Machine-learning estimates, not calculations

ML-predicted HSE06 gives a vacancy of O next to interstitial Cu in monoclinic HfO2 (P21/c) a pairing energy (positive if bound) for v_O^-2 + Cu_i^-1 → (v_O–Cu_i)^-3 of 1.47 eV.